Estimated by a model fitted to DFT

Crystal & Case & Functional & Remark & Charge transition level (+7/+5) below the conduction band minimum [eV] \\
\hline
polar orthorhombic HfO2 & nearest-neighbour configuration of S on the O sublattice and a single In atom replacing Hf & ML-estimated HSE06 & shallow levels aren't counted & 5.5 \\